# Values estimated by a neural network for possibly hypothetical materials

tetragonal Mg2FeO3Br (P4/nmm) / ML-HSE06 / electronic permittivity: 3.79
trigonal SrMgMnF6 (P312) / ML-HSE06 / electronic permittivity: 2.00
tetragonal BaBiTaO6 (P-4) / ML-r2SCAN / electronic permittivity by r2SCAN: 4.24
orthorhombic LaAuS2 (P2_12_12_1) / ML-r2SCAN / electronic permittivity: 7.25
monoclinic MnH2Cl2 (C2/m) / ML-HSE06 / electronic permittivity: 2.84
Mg3O2S (Immm) / ML-r2SCAN / electronic permittivity: 3.80
orthorhombic SrCaZnSb2 (Cmc2_1) / ML-r2SCAN and r2SCAN+rVV10 / electronic permittivity: 10.8
orthorhombic Y6Zr4SnO20 (Pmma) / ML-r2SCAN / electronic permittivity: 4.52
monoclinic V3ZnCu3PO14 (Pm) / ML-HSE06 / electronic permittivity: 4.04
trigonal BaYO(BO3) (P3_121) / ML-HSE06 / electronic permittivity: 3.12
trigonal Ge(BO3)(AsO3) (P3) / ML-r2SCAN / electronic permittivity by r2SCAN: 2.98
monoclinic Y4Zr2Rh2O13 (Cm) / ML-r2SCAN / electronic permittivity: 5.26
monoclinic YSb3Se6 (P2_1/m) / ML-r2SCAN and r2SCAN+rVV10 / electronic permittivity: 11.8
rhombohedral NaMg4P3 (R-3m) / ML-r2SCAN / electronic permittivity: 6.64
triclinic HfGeWO6 (P1) / ML-r2SCANh / electronic permittivity: 4.90
monoclinic HfTi2SiO8 (C2) / ML-r2SCAN / electronic permittivity: 5.06